ML estimates.

Q: What does ML-r²SCAN with hybrid band edges give for Be0.7Y0.3O1.15/Ga2AsP (remark: a learned potential made the glass; this method failed a lab check)?
A: The conduction-band offset (insulator minus the semiconductor) is 2.24 eV.

Q: What does ML-r²SCAN+rVV10 with HSE06 band edges give for monolayer SnS2 on Os(10-10) (remark: this method failed a lab check)?
A: The Schottky barrier Φ_n is 0.84 eV.

Q: What does ML-r²SCAN+U give for Ca2Te3Mo3Pb2O16 in P4/mmm, #123 (at a temperature of 300 K)?
A: The isotopically pure lattice thermal conductivity is 1.29 W/m-K.

Task: estimate the ML-r²SCAN+rVV10 result for Ba8Rh3S in R-3m, #166.
Answer: shear modulus 5.7 GPa

Q: What does ML-hybrid DFT (HSE06) give for KLiZrSe3 in P2_1/m, #11?
A: The electronic dielectric constant is 5.78.

Task: estimate the ML model of a learned potential result for melt-quenched amorphous gallium yttrium titanium oxynitride (Ga0.5Y0.38Ti0.12O0.863N0.465).
Answer: ρ 4.76 g cm⁻³

Task: estimate the ML-DFT (r2SCAN) result for Rb2Y3GaSiN2O6 in P6_3/mmc, #194.
Answer: r2SCAN electronic dielectric constant 3.79

Q: What does ML-hybrid DFT (HSE06) give for SrMnHf2N4 in Cmcm, #63?
A: The predicted bandgap energy is 0.40 eV.

Q: What does ML-DFT (r2SCAN) give for Y2AgMg16 in R3m?
A: The bulk elastic modulus is 44.5 GPa.

Task: estimate the ML-r²SCAN+rVV10 with HSE06 band edges result for the Li (110)/baddeleyite-type ZrO2 (−111) interface.
Answer: Schottky barrier Φ_n 0.64 eV

Q: What does ML-r²SCAN+rVV10 give for Sc4Br3ClO4 in P2_1/m, #11?
A: The m_e* is 3.0 m_0.

Task: estimate the ML-DFT (r2SCAN) result for melt-quenched amorphous In0.48Sn0.32Al0.2O1.66 (remark: a learned potential made the glass).
Answer: zero-frequency dielectric constant 14.4